Neural-network predictions for materials that may not exist

1. Au3InP7 in P21/m: ML-DFT-r2SCAN estimated slope of Eg versus the natural logarithm of volume 0.1 eV
2. Sb7O20P4 in P-1, #2: ML-DFT-r2SCAN estimated slope of Eg versus the natural logarithm of volume 0.5 eV